Ba5Si2N6 (space group C2/c) / ML-DFT (r2SCAN) / r2SCAN-BTE orientationally averaged lattice thermal conductivity at room temperature in the isotopically pure limit: 1.32 W/(m·K)
(221)-oriented In3BrCl3 surface (space group #221) / an ML model of the study of adsorption in HSE06 (starting from r2SCAN+rVV10's structures) / energy of adsorption of CO from the Heyd–Scuseria–Ernzerhof (HSE06) functional: 0.00 eV
NbAl3 contact on InAs(110) / ML-DFT (r2SCAN) / interfacial energy per unit area (γ_int): 1.26 J m⁻²
Ta2Mn2GaSb (space group #122), temp. 300 K / ML-DFT (r2SCAN) / isotopically pure κ_ph: 15.3 W/(m·K)
NiMnFeNbO6 (space group #146) / ML-DFT (r2SCAN) (remark: without LO-TO splitting) / maximum zone-center phonon frequency (no LO-TO splitting): 733 1/cm
Pnma Ru2Si(001) on Ibam Ba2ZnAs2(010) / ML-r2SCAN+rVV10 (remark: this method failed a lab check) / work of separation W_sep: 1.49 J m⁻²
amorphous Zr62Hf27Al11 oxynitride with 60% N / ML-r2SCAN+rVV10 (remark: a learned potential made the glass) / gravimetric density: 6.65 g/cc
PrGeCl2F3 (space group #2) / ML-r2SCAN+rVV10 / formation energy from the elements: -2.92 eV per atom
(110)-oriented Zn2ZrSn surface (space group #129) / ML-DFT (r2SCAN) / electron work function: 4.18 eV
Ni4B3 contact on Ge(111) / ML-DFT (r2SCAN) / interfacial energy per unit area (γ_int): 0.92 J m⁻²
Ta2Cr4Al3C3 (space group C2/c) / ML-DFT (r2SCAN) / formation energy from the elements: -0.31 eV per atom
Cs6ZnCd2F12 (space group P21/m) / ML-r2SCAN+rVV10 / average electron effective mass: 0.55 m₀